Estimates, from a fitted model

YbGe2 (ytterbium germanide) datasheet
ML-estimated enthalpy of formation ΔH_f (typ.): -0.62 eV/atom